Surrogate-model predictions for possibly hypothetical materials (not simulated directly):

Compound  Symmetry  Case  Method  Remark  Result
Rh6Pd5Ga4Mg15La10  P4mm, #99  -  ML-DFT-PBEsol  -  predicted band-gap energy 0.00 eV
In0.5625Ga0.4375As0.875P0.125–In0.1875Al0.8125As0.25Sb0.75 heterointerface on In0.75Al0.25As(001)  -  -  ML-HSE06 + SOC  this method failed a lab check  CBO (In0.1875Al0.8125As0.25Sb0.75 − In0.5625Ga0.4375As0.875P0.125) 1.07 eV
Ir4MgLa2As3  P-4m2, #115  -  ML-DFT-r2SCAN  -  G-modulus 60 GPa
(001) Cr5Se4 surface  I4/m, #87  -  ML-DFT-r2SCAN  -  E_ads(H) from r2SCAN 0.32 eV
Ir3Zr2Ga5  P4/mmm, #123  -  ML-DFT-r2SCAN  -  G-modulus 69 GPa
Nb3FeO8  P21/c, #14  -  ML-DFT-HSE06  -  predicted band-gap energy 0.87 eV
NbLaC2  P4/mmm, #123  -  ML-DFT-r2SCAN  -  G-modulus 101 GPa
(SiO2)0.562(Ta2O5)0.25(PbO)0.187 glass  -  -  ML-r2SCAN with HSE06's shift  a learned potential made the glass; this method failed a lab check  predicted Tauc band gap 4.84 eV
(100) InAsSe3 surface  P21/c, #14  -  ML-DFT-r2SCAN  -  ionization energy 5.69 eV
ZnLaSb2  P4/nmm, #129  -  ML-r2SCAN+rVV10  -  predicted band-gap energy 0.00 eV
kesterite ZnAg2SiSe4  -  substitutional Ga impurity at the Si site, under the most favorable growth conditions for the defect  ML-r2SCAN with HSE06 band edges  further charges may be stable  defect formation enthalpy with the Fermi energy at midgap 0.09 eV
KNpV2O8  Pnma, #62  -  ML-DFT-r2SCAN  -  formation enthalpy -2.77 eV per atom